Estimates from a network trained on simulations for known or invented materials (not simulated directly)

Calculations on Ba₄AsPI₂ (P2/m, No. 10) with ML-r2SCAN+rVV10 yield a formation energy of -1.73 eV/atom.